Within ML-r2SCAN+rVV10, Pb3AsO4Br3 [R3m] is found to have an energy separation to the next conduction band of 0.14 eV.
Within ML-r2SCAN+rVV10, LaCa3Sb3 [R-3] is found to have an energy separation to the next conduction band of 0.12 eV.
B7H9CuClN [C2/c] was studied in ML-r2SCAN+rVV10, where its energy separation to the next conduction band equals 0.04 eV.
Within ML-r2SCAN+rVV10, SrSeS2 [P-421m] is found to have an energy separation to the next conduction band of 0.10 eV.
Ba4Ca4AgAs5 [Cmmm] was studied in ML-r2SCAN+rVV10, where its energy separation to the next conduction band equals 0.13 eV.
Within ML-r2SCAN+rVV10, RaBaBr4 [R-3m] is found to have an energy separation to the next conduction band of 0.54 eV.
Li2ZnSiO4 [P21/c] was studied in ML-r2SCAN, where its energy separation to the next conduction band equals 1.64 eV.
RhBr2Cl [Fddd] was studied in ML-r2SCAN+rVV10, where its energy separation to the next conduction band equals 0.01 eV.
CrAlBeO4 [P4122] was studied in ML-r2SCAN, where its energy separation to the next conduction band equals 0.02 eV.
Ca3Sr3P3N [P4322] was studied in ML-r2SCAN+rVV10, where its energy separation to the next conduction band equals 0.15 eV.
C16H16BrNO2 [P-1] was studied in ML-r2SCAN+rVV10, where its energy separation to the next conduction band equals 0.06 eV.
Mg2YAsO6 [Pnma] was studied in ML-r2SCAN, where its energy separation to the next conduction band equals 0.57 eV.
TiZrSr2O6 [P21/c] was studied in ML-r2SCAN, where its energy separation to the next conduction band equals 0.00 eV.
Within ML-r2SCAN, Sn3HfSrO9 [P-6c2] is found to have an energy separation to the next conduction band of 1.22 eV.
Within ML-r2SCAN, NiZnP2O7 [P21/c] is found to have an energy separation to the next conduction band of 0.02 eV.
Zn2SrRb2S4 [C2/m] was studied in ML-r2SCAN+rVV10, where its energy separation to the next conduction band equals 0.76 eV.
SnTlLiO3 [P21/m] was studied in ML-r2SCAN, where its energy separation to the next conduction band equals 0.62 eV.
Within ML-r2SCAN+rVV10, K3CsTe2 [P-4m2] is found to have an energy separation to the next conduction band of 0.77 eV.
K4CuBi2BS7 [Pnma] was studied in ML-r2SCAN+rVV10, where its energy separation to the next conduction band equals 0.00 eV.
Within ML-r2SCAN+rVV10, MoSiO5 [P4/mnc] is found to have an energy separation to the next conduction band of 0.05 eV.
MgAsH7C7O6 [P1] was studied in ML-r2SCAN+rVV10, where its energy separation to the next conduction band equals 0.25 eV.
ZnAg2RbF5 [Immm] was studied in ML-r2SCAN, where its energy separation to the next conduction band equals 3.63 eV.
ZnSrBaAs2 [Cmc21] was studied in ML-r2SCAN+rVV10, where its energy separation to the next conduction band equals 0.79 eV.
Within ML-r2SCAN+rVV10, H23C23Se4N7O3 [P21] is found to have an energy separation to the next conduction band of 0.01 eV.
Within ML-r2SCAN+rVV10, AcMg3Bi3 [R-3] is found to have an energy separation to the next conduction band of 0.12 eV.
Within ML-r2SCAN, RbPbCO3F [P-6m2] is found to have an energy separation to the next conduction band of 1.17 eV.
Within ML-r2SCAN+rVV10, IrTlK2Cl6 [P-3m1] is found to have an energy separation to the next conduction band of 0.33 eV.
Within ML-r2SCAN+rVV10, Sr6P3N [R-3] is found to have an energy separation to the next conduction band of 1.02 eV.
CoBi3O6 [Cmc21] was studied in ML-r2SCAN, where its energy separation to the next conduction band equals 0.06 eV.
AgGe2BiMo3O15 [I-4] was studied in ML-r2SCAN, where its energy separation to the next conduction band equals 0.12 eV.
Ga3BO6 [Pnma] was studied in ML-r2SCAN+rVV10, where its energy separation to the next conduction band equals 1.46 eV.
P18H14ClNb3O3 [P-1] was studied in ML-r2SCAN+rVV10, where its energy separation to the next conduction band equals 0.02 eV.